Approximate values from a learned model (not first-principles results):

[ML-r²SCAN] melt-quenched amorphous SnO2–GeO2–SiO2–In2O3 (49.2 mol% SnO2, 36.9 mol% GeO2, 11.3 mol% SiO2, 2.6 mol% In2O3) (remark: a learned potential made the glass): ε(0) = 11